Predictions of a model fitted to DFT for possibly hypothetical materials.

At the ML-r²SCAN level, BaCeTeO₆ (P2₁) shows a highest longitudinal phonon frequency at gamma of 727 cm-1.
According to ML-r²SCAN, Ta₃V₂Sb₅Te₂₅ (C2/c) has a highest longitudinal phonon frequency at gamma of 239 cm-1.
At the ML-r²SCAN level, SrMgMnS₃ (strontium magnesium manganese sulfide) (Cmcm) shows a highest longitudinal phonon frequency at gamma of 371 cm-1.
At the ML-r²SCAN+U level, BaFe(SeO4)2 (P-1) shows a highest longitudinal phonon frequency at gamma of 903 cm-1.
At the ML-r²SCAN level, Sr₂Ta₂Se₇ (strontium tantalum selenide) (C2/m) shows a highest longitudinal phonon frequency at gamma of 307 cm-1.
At the ML-r²SCAN level, Ca2LaCr3Se8 (R-3m) shows a highest longitudinal phonon frequency at gamma of 277 cm-1.
According to ML-r²SCAN, YEr₃S₆ (yttrium erbium sulfide) (P2₁/m) has a highest longitudinal phonon frequency at gamma of 354 cm-1.
According to ML-r²SCAN, Ti7MoH21C19N3 (R-3m) has a highest longitudinal phonon frequency at gamma of 3057 cm-1.
According to ML-r²SCAN, Al₃RhO₆ (aluminum rhodium oxide) (Cmc2₁) has a highest longitudinal phonon frequency at gamma of 901 cm-1.
At the ML-r²SCAN+rVV10 level, ScMoSbO6 (Pbca) shows a highest longitudinal phonon frequency at gamma of 889 cm-1.
According to ML-r²SCAN, LiCa₄B₃As₆ (C2) has a highest longitudinal phonon frequency at gamma of 923 cm-1.
According to ML-r²SCAN, HgCdCu₂F₈ (mercury cadmium copper fluoride) (I4̄) has a highest longitudinal phonon frequency at gamma of 529 cm-1.
According to ML-r²SCAN, Zn₄Cd₃HgSe₈ (zinc cadmium mercury selenide) (Pmc2₁) has a highest longitudinal phonon frequency at gamma of 232 cm-1.
According to ML-r²SCAN+rVV10, KZnInSe₃ (potassium zinc indium selenide) (Cm) has a highest longitudinal phonon frequency at gamma of 257 cm-1.
According to ML-r²SCAN+rVV10, Cs₂K₄Sr₉I₂₄ (cesium potassium strontium iodide) (Pc) has a highest longitudinal phonon frequency at gamma of 158 cm-1.
At the ML-r²SCAN level, KCaP (P4/nmm) shows a highest longitudinal phonon frequency at gamma of 329 cm-1.